Machine-learning estimates for real and hypothetical materials (not calculations):

With ML-r²SCAN, we obtain for Eu(CO3)F (space group C2, no. 5) a gravimetric heat capacity at constant volume (298 K) of 0.44 kJ/(kg K). Calculations on MnGaB3O7 (space group Cmme, no. 67) with ML-r²SCAN yield a gravimetric heat capacity at constant volume (298 K) of 0.63 kJ/(kg K). Calculations on ScIn(NbO4)2 (space group I-4m2, no. 119) with ML-r²SCAN yield a gravimetric heat capacity at constant volume (298 K) of 0.48 kJ/(kg K). With ML-r2SCAN+rVV10, we obtain for Bi5Tl3F12 (space group P21, no. 4) a gravimetric heat capacity at constant volume (298 K) of 0.25 kJ/(kg K). With ML-r²SCAN, we obtain for BaRuWO6 (space group P312, no. 149) a gravimetric heat capacity at constant volume (298 K) of 0.33 kJ/(kg K). Calculations on Ir3Ga (space group Pm-3m, no. 221) with ML-r²SCAN yield a gravimetric heat capacity at constant volume (298 K) of 0.15 kJ/(kg K). Calculations on AgTlNi2F8 (space group C2/m, no. 12) with ML-r2SCAN+U yield a gravimetric heat capacity at constant volume (298 K) of 0.46 kJ/(kg K). With ML-r²SCAN, we obtain for C3Si4 (space group Pnma, no. 62) a gravimetric heat capacity at constant volume (298 K) of 0.69 kJ/(kg K). With ML-r²SCAN, we obtain for In2Mo3O7 (space group P-1, no. 2) a gravimetric heat capacity at constant volume (298 K) of 0.37 kJ/(kg K). With ML-r²SCAN, we obtain for NaTeO3 (space group P21/m, no. 11) a gravimetric heat capacity at constant volume (298 K) of 0.50 kJ/(kg K). With ML-r2SCAN+rVV10, we obtain for Sr3NiP2 (space group Pnma, no. 62) a gravimetric heat capacity at constant volume (298 K) of 0.37 kJ/(kg K). With ML-r2SCAN+rVV10, we obtain for K9Y7TeSe14 (space group P1, no. 1) a gravimetric heat capacity at constant volume (298 K) of 0.34 kJ/(kg K). With ML-r²SCAN, we obtain for CuAg7Si8 (space group P-1, no. 2) a gravimetric heat capacity at constant volume (298 K) of 0.35 kJ/(kg K). With ML-r2SCAN+rVV10, we obtain for K2SmAs2Sn7 (space group C2) a gravimetric heat capacity at constant volume (298 K) of 0.24 kJ/(kg K). Calculations on Y3S2F5 (space group Pnma) with ML-r²SCAN yield a gravimetric heat capacity at constant volume (298 K) of 0.51 kJ/(kg K). Calculations on Y4TiCo6Si4 (space group P-1) with ML-r²SCAN yield a gravimetric heat capacity at constant volume (298 K) of 0.39 kJ/(kg K). With ML-r2SCAN+U, we obtain for Mn3ZnCd2Ru3O18 (space group Pccn, no. 56) a gravimetric heat capacity at constant volume (298 K) of 0.48 kJ/(kg K). Calculations on DyO(OH) (space group P21/m) with ML-r²SCAN yield a gravimetric heat capacity at constant volume (298 K) of 0.36 kJ/(kg K). Calculations on CoRuRh2 (space group P4/mmm) with ML-r²SCAN yield a gravimetric heat capacity at constant volume (298 K) of 0.25 kJ/(kg K). Calculations on Ag2CdGeS4 (space group Pmn21, no. 31) with ML-r²SCAN yield a gravimetric heat capacity at constant volume (298 K) of 0.35 kJ/(kg K). With ML-r²SCAN, we obtain for Li2AgO2 (space group Immm) a gravimetric heat capacity at constant volume (298 K) of 0.63 kJ/(kg K). With ML-r²SCAN, we obtain for Ba6ZnGeAs4P2 (space group P-1, no. 2) a gravimetric heat capacity at constant volume (298 K) of 0.25 kJ/(kg K). Calculations on SbSSe (space group C2/m) with ML-r2SCAN+rVV10 yield a gravimetric heat capacity at constant volume (298 K) of 0.30 kJ/(kg K). Calculations on Mn3Sn (space group Pm-3m, no. 221) with ML-r²SCAN yield a gravimetric heat capacity at constant volume (298 K) of 0.34 kJ/(kg K). Calculations on Ba2CaAl2As4 (space group C2/m) with ML-r2SCAN+rVV10 yield a gravimetric heat capacity at constant volume (298 K) of 0.31 kJ/(kg K). Calculations on Sc2ZrSn (space group Fm-3m, no. 225) with ML-r²SCAN yield a gravimetric heat capacity at constant volume (298 K) of 0.32 kJ/(kg K). With ML-r²SCAN, we obtain for Ag9AsP2O12 (space group P3m1, no. 156) a gravimetric heat capacity at constant volume (298 K) of 0.36 kJ/(kg K). With ML-r²SCAN, we obtain for Y3AgSiO7 (space group Imm2) a gravimetric heat capacity at constant volume (298 K) of 0.44 kJ/(kg K). With ML-r2SCAN+rVV10, we obtain for FeCrO2(OH)2 (space group R3m, no. 160) a gravimetric heat capacity at constant volume (298 K) of 0.68 kJ/(kg K). Calculations on Co3Si4 (space group Pnma, no. 62) with ML-r²SCAN yield a gravimetric heat capacity at constant volume (298 K) of 0.51 kJ/(kg K). With ML-r2SCAN+U, we obtain for Sr3Nb2MoO9 (space group P-3m1, no. 164) a gravimetric heat capacity at constant volume (298 K) of 0.44 kJ/(kg K). With ML-r²SCAN, we obtain for Nd3UO6Br3 (space group P63/m, no. 176) a gravimetric heat capacity at constant volume (298 K) of 0.27 kJ/(kg K).